Task: estimate the ML-r2SCAN+U result for BiReO5 (No. 2).
Answer: shear modulus 14.7 GPa

Task: estimate the ML-r2SCAN result for KSmS2 (No. 166).
Answer: electronic permittivity 4.58

Task: estimate the ML-r2SCAN result for Ho4Te3S4 (No. 12).
Answer: electronic permittivity 7.69

Task: estimate the ML-r2SCAN+U+rVV10 result for BiCu2O4 (No. 15).
Answer: bulk modulus 142 GPa